Neural-network predictions for real and hypothetical materials

orthorhombic Mg4Sc6Si10Ni6Rh9 (Pmm2, No. 25) by ML-r2SCAN → largest intraband plasma frequency 3.5 eV
K2RbCuBi2Br11 (C2/c) by ML-r2SCAN → Eg (r2SCAN, no SOC) 0.8 eV
orthorhombic AlGd3S6 (Cmc21, No. 36) by ML-r2SCAN+rVV10 shifted to the HSE06 gap → photovoltaic efficiency limit of a 0.5 μm film from direct optical transitions 2 %
hexagonal Zn2Pt6Si (P-62m, No. 189), neutral zinc-site vacancy by ML-r2SCAN → change in net magnetic moment per vacancy 0.00 Bohr magnetons
triclinic VZnSb2O7 (P-1, No. 2) by ML-r2SCAN+U → normalized volume derivative of the magnetic moment, (V/M)(dM/dV) 0.2
tetragonal ordered CaTe1.5Se1.5P (I-4m2, No. 119) by ML-HSE06 → magnetic moment 0.00 Bohr magnetons per atom
cubic TaNa3S4 (I-43m, No. 217) by ML-r2SCAN and r2SCAN+rVV10 → electronic polarisability 22 Å³ per formula unit
LiTaO3(11−20) with a CuPd(110) overlayer by ML-r2SCAN+rVV10 (remark: this method failed a lab check) → metal–substrate work of adhesion Wa (not exceeding 2σ_metal) 1.2 J m-2
triclinic Ba4Au2Mn2O17P4 (P1, No. 1) by ML-r2SCAN+U → energy separation to the next conduction band of the same spin 0.6 eV
hexagonal MoTe2(0001)/hexagonal ZnO(11-20) heterointerface by ML-r2SCAN+rVV10 with HSE06 band edges → conduction band discontinuity ΔEc (positive if higher in MoTe2) 0.1 eV
monoclinic Ni2PdLa2 (C2/m, No. 12) by ML-r2SCAN → reflectance at 633 nm 55 %
cubic Ni4CrSc (F-43m, No. 216) by ML-r2SCAN → imaginary part of the dielectric constant due to interband transitions at 0.5 eV 94